Predictions of a model fitted to DFT for real and hypothetical materials

Pb2Np2Cs3C3BrO15 (P-1, no. 2) by ML-DFT-r2SCAN (remark: without LO-TO splitting) → highest optical phonon frequency at Γ 1436 1/cm
Bi6Te16Mo7As6W(011) surface (P-1, no. 2) by ML-r2SCAN+rVV10 → surface energy σ 0.59 J/m2